Crystal & Space group & System & Theory & Remark & Result \\
\hline
orthorhombic NbThP2 & Immm & - & ML-r2SCAN & - & average elastic wave velocity v_m 3.36 km s⁻¹ \\
monoclinic Rh2Pd4Ir3Ag4Mg2 & C2/m & - & ML-r2SCAN & - & Poisson's ratio σ 0.337 \\
orthorhombic TiMgSb2O8 & Cmm2 & - & ML-r²SCAN + spin-orbit coupling & - & spin-splitting energy ΔE (CB) 0.0 meV \\
rhombohedral Y2N & R-3m & - & ML-r²SCAN+rVV10 & - & ε_2 at 5 eV excluding the intraband (Drude) term 5.30 \\
monoclinic HgAg2SiSe3O & Cm & - & ML-r²SCAN+rVV10 & - & width of the largest phonon bandgap 292 cm⁻¹ \\
KV3Si6O17 & C2/m & - & ML-r²SCAN+U and PBEsol+U & - & absolute infrared intensity of the most intense band 3388 km/mol \\
triclinic C10H8CdClN3S & P-1 & - & ML-r2SCAN & - & r2SCAN band gap without spin-orbit coupling 2.81 eV \\
HRu(PO4)2 & P2 & - & ML-r²SCAN shifted to the HSE06 gap & - & real part of the complex refractive index at 589 nm 2.35 \\
rhombohedral BiAg3Ca4 & R-3m & - & ML-r2SCAN & - & luminous transmittance T_lum for a 10 nm thin film 36.9 % \\
orthorhombic MnBa2Te3 & Pnma & at 300 K & ML-r2SCAN & - & percentage contribution of tunneling to thermal conductivity 8.7 \\
monoclinic ScKGeS4 & P2_1 & - & ML-DD-r²SCANH & - & bandgap difference (lowest direct − fundamental, DD-r2SCANH) 0.083 eV \\
trigonal MgSr2Se3 & P-3m1 & - & ML-r²SCAN+rVV10 and r²SCAN & - & average ħω_LO 27.9 meV \\
amorphous La76Sr24 oxide & - & - & ML-r²SCAN+rVV10 & a learned potential made the glass & average bond length 2.455 Å \\
AgAlAs2 & P-421m & - & ML-r²SCANh & - & estimated minimum direct energy gap 1.27 eV \\
tetragonal Zr2N & P4_2/mnm & - & ML-r2SCAN & - & C_abs/V of a small sphere in water (700–1350 nm) 7.00 μm²/μm³ \\
tetragonal Mn3Ti12As & P4/mmm & - & ML-r2SCAN & - & spin polarization P of the electric current 3 % \\